| Crystal | Space group | Method | Electron mass (along c) [m_e] |
|---|---|---|---|
| ordered K2Te0.5S0.5 | P4/mmm | ML-r2SCAN+rVV10 | 0.36 |